Surrogate-model predictions

formula	symmetry	case	theory	remark	result
cubic GaP	-	substitutional Si on the Ga sublattice beside substitutional Cl on the P sublattice	ML-HSE06	-	neutral complex dissociation energy 0.45 eV
β-Ga2O3	C2/m	vacancy of O next to interstitial N	ML-HSE06	-	binding energy (positive if they attract) (Fermi level at mid-gap) 1.78 eV
sphalerite-type CdTe	-	substitutional Ti on the Cd sublattice beside As substituting for Te	ML-predicted HSE06	-	binding energy of the 0 complex 0.55 eV
β-Si3N4	-	complex of As in place of one N atom and an extra, interstitial C atom	estimated HSE06	-	defect-pair binding energy for As_N(0) + C_i(-1) → As_N–C_i(-1) 0.94 eV
MgO	Fm-3m	nearest-neighbour configuration of Ga occupying one Mg site and a single Sc atom replacing Mg	ML-estimated HSE06	shallow levels aren't counted	energy of the +2/0 transition above the valence band top 5.14 eV
ZnTe	F-43m	Bi interstitial, q = +1, zinc-blende	ML-r2SCAN	-	migration barrier 0.94 eV
germanium	-	nearest-neighbor pair of Zn replacing a Ge atom and In replacing a Ge atom	ML-predicted HSE06	-	binding energy associated with In_Ge(-1) + Zn_Ge(-2) + h⁺ → In_Ge–Zn_Ge(-2) -0.27 eV
SiC	F-43m	I migration by the vacancy mechanism, 3C, on Si's site, paired with a vacancy of Si, charge +1	ML-HSE06	-	activation energy for migration 5.9 eV
zinc-blende GaAs	-	single Cl atom replacing As next to substitutional Ga on the As site	ML-HSE06	shallow levels aren't counted	position of the +1/0 level above the VBM 0.24 eV
m-ZrO2	-	As_Zr substitution next to B in place of one Zr atom	surrogate HSE06	-	association energy for As_Zr(+1) + B_Zr(0) → As_Zr–B_Zr(+1) 0.69 eV
diamond (C)	-	S_C-Be_i complex	ML-HSE06	-	neutral complex dissociation energy 1.63 eV
sphalerite (ZnS)	-	nearest-neighbour pair of the Se_S substitutional defect and a single C interstitial	surrogate HSE06	shallow levels aren't counted	position of the -1/-2 level above the VBM 2.72 eV
litharge-type SnO	-	In on Sn's site next to In on Sn's site	surrogate HSE06	shallow levels aren't counted	-1/-2 thermodynamic level (from VBM) 0.27 eV
wurtzite AlN	-	Mo on the Al site next to substitutional W on the Al sublattice	ML-HSE06	-	complex binding energy, Mo_Al(+3) + W_Al(+3) → Mo_Al–W_Al(+6) -3.58 eV
zinc-blende InP	-	In interstitial immediately neighbouring substitutional F on the P site	surrogate HSE06	-	binding energy (attraction positive) for F_P(0) + In_i(+1) + e⁻ → F_P–In_i(0) 1.49 eV
Hf0.5Zr0.5O2 in hafnia's polar orthorhombic form, with Hf and Zr in alternate (001) planes	-	interstitial Mn [+2]	estimated r2SCAN	-	migration barrier 2.4 eV
rhombohedral LaAlO3	R-3c	nearest-neighbor pair of a Ni interstitial and a V_La vacancy	ML-predicted HSE06	shallow levels aren't counted	-2/-3 charge-state transition energy above the VBM 4.46 eV
α-quartz GeO2	P3121	P at a site normally held by Ge adjacent to the Ti-on-Ge substitution	surrogate HSE06	-	binding energy of the pair in charge state +1 0.27 eV
rutile SnO2	P42/mnm	La substituting for Sn paired with Zn substituting for Sn	surrogate HSE06	shallow levels aren't counted	transition level above valence band (0/-1) 1.1 eV
InGaZnO4	P2/m	single O interstitial directly beside Mg at a site normally held by Zn, an ordered alloy	ML-HSE06	shallow levels aren't counted	transition level above valence band (+2/+1) 0.18 eV
hafnon, HfSiO4	-	interstitially diffusing I, q = -1	ML-estimated r2SCAN	-	migration barrier 0.28 eV
silicon	-	interstitial Au atoms with charge -1	ML-r2SCAN	-	hopping barrier for long-range diffusion 0.51 eV
bulk hexagonal BN	-	B_N-Cl_N complex	surrogate HSE06	shallow levels aren't counted	thermodynamic charge transition level (+2/+1) from the valence band 1.33 eV
In0.5Ga0.5As, with In and Ga in alternate (001) planes (the real alloy is mostly random)	-	Ca on Ga's site next to Sr on Ga's site	ML-predicted HSE06	-	defect-pair binding energy for Ca_Ga(-1) + Sr_Ga(0) + h⁺ → Ca_Ga–Sr_Ga(0) 0.18 eV
alpha-quartz SiO2	P3221	As_Si-Lu_Si complex	surrogate HSE06	-	pair binding energy (As_Si(+1) + Lu_Si(-1) → As_Si–Lu_Si(0)) 1.49 eV
α-Al2O3	-	Cu_i defect adjacent to Ni at an interstitial site	estimated HSE06	-	pair binding energy for a Fermi level at mid-gap 0.18 eV
fcc Al	-	interstitially diffusing O	surrogate r2SCAN	-	migration energy 0.93 eV
MoS2	P63/mmc	migration of interstitial hydrogen, bulk 2H, charge -1	surrogate HSE06	-	kinetic barrier to long-range diffusion 0.67 eV
wurtzite ZnO	-	complex of Cl replacing an O atom and Si substituting for O	ML-predicted HSE06	-	energy gain upon Cl_O(+1) + Si_O(0) → Cl_O–Si_O(+1) 0.17 eV
cubic In2O3	-	Ti incorporated on the In sublattice neighboring a vanadium interstitial	ML-estimated HSE06	-	E_b for Fermi energy at mid-gap (energy released on pairing) -0.73 eV
wurtzite GaN	P63mc	arsenic atom occupying a nitrogen site next to molybdenum at a gallium site	surrogate HSE06	shallow levels aren't counted	transition level above valence band (+3/+2) 0.76 eV
NiSi	-	La_Ni + V_Ni complex, orthorhombic	estimated r2SCAN	-	migration energy 2.67 eV